At the ML-r2SCAN with hybrid band edges level, the SiGe–a-Zr0.6Si0.4O2 interface (remark: a learned potential made the glass; this method failed a lab check) shows a conduction-band offset ΔEc (insulator minus the semiconductor) of 2.1 eV.
According to ML-r2SCAN, Zr55Cu10Ti7B28 glass (remark: a learned potential made the glass) has an energy of formation of -0.2 eV per atom.